Approximate values from a learned model (not first-principles results)

Au2NiZn (P4/mmm) | ML-r2SCAN | reflectivity for light of wavelength 633 nm 61.0 %
Y3HfAlFe6Au5 (P4/n, #85) | ML-r2SCAN | reflectivity for light of wavelength 633 nm 55.7 %